1. orthorhombic Ba2BiInO5 in Cmc2_1, No. 36, neutral indium-site vacancy, In-rich chemical potentials: ML-r²SCAN+rVV10 E_form 5.54 eV
2. rhombohedral HgCd3Sb4O14 in R-3m, No. 166, neutral oxygen-site vacancy, O-rich chemical potentials: ML-HSE06 E_form 2.56 eV
3. trigonal Ga5Nb3N4 in P3m1, No. 156, neutral nitrogen-site vacancy, N-rich chemical potentials: ML-r²SCAN E_form 1.92 eV
4. tetragonal Ag2BeSiS4 in I-4, No. 82, neutral sulfur-site vacancy, S-rich chemical potentials: ML-HSE06+D3 E_form 2.65 eV
5. cubic Y6In2C in Fm-3m, No. 225, neutral yttrium-site vacancy, Y-rich chemical potentials: ML-r²SCAN E_form 1.39 eV
6. Rh3Pt3Si2Bi4 in P-3m1, neutral Pt vacancy, Pt-rich: ML-r²SCAN+rVV10 E_form 0.73 eV
7. orthorhombic Ag3PSe4 in Pmn2_1, No. 31, neutral selenium-site vacancy, Se-rich chemical potentials: ML-r²SCAN E_form 1.04 eV
8. orthorhombic ThFe9CoAg3Ge7 in Cmmm, No. 65, neutral iron-site vacancy, Fe-rich chemical potentials: ML-r²SCAN E_form 0.49 eV
9. orthorhombic Ca3Pd2Al9 in Immm, No. 71, neutral aluminum-site vacancy, Al-rich chemical potentials: ML-r²SCAN E_form 1.42 eV
10. monoclinic AcPuN2I in P2_1/m, No. 11, neutral nitrogen-site vacancy, N-rich chemical potentials: ML-r²SCAN E_form 2.32 eV
11. trigonal PbBi3Te2 in P-3m1, No. 164, neutral lead-site vacancy, Pb-rich chemical potentials: ML-LDA E_form 0.72 eV
12. tetragonal Sr3SiO5 in I4/mcm, No. 140, neutral oxygen-site vacancy, O-rich chemical potentials: ML-r²SCAN E_form 6.54 eV
13. EuGd3S4 in R-3m, neutral S vacancy, S-rich: ML-r²SCAN E_form 5.06 eV
14. rhombohedral Ba6HgHf(BO3)6 in R-3, No. 148, neutral mercury-site vacancy, Hg-rich chemical potentials: ML-r²SCAN E_form 3.91 eV
15. GaSnO2 in C2/m, neutral Ga vacancy, Ga-rich: ML-r²SCAN E_form 3.34 eV
16. tetragonal Zr2AgGa7 in P-4m2, No. 115, neutral gallium-site vacancy, Ga-rich chemical potentials: ML-r²SCAN E_form -0.09 eV